Surrogate-model predictions

formula, theory, remark, work of separation [J/m²]
CsCl-type PrHg(111) on cubic ZrMo2(111), estimated r2SCAN+rVV10, -, 3.6
orthorhombic Ir2Si(001) on bcc K(100), estimated r2SCAN+rVV10, -, 1.5
tetragonal Ba2Nb5O9(001) on tetragonal SnF4(001), estimated r2SCAN+rVV10, this method failed a lab check: work of separation, 1.7
fcc Pd(100) on hexagonal MoC(11-20), estimated r2SCAN+rVV10, -, 4.6
cubic LiZn(111) on orthorhombic Cu2GeTe3(101), estimated r2SCAN+rVV10, -, 1.6
P6222 NbGe2(10-10) on P63/mmc C(0001), estimated r2SCAN+rVV10, -, 0.8
P41212 Ti5Si4(001) on P21/c Ag2SiS3(001), estimated r2SCAN+rVV10, this method failed a lab check: work of separation, 1.9
orthorhombic LaRh(010) on cubic TiIr3(110), estimated r2SCAN+rVV10, -, 3.6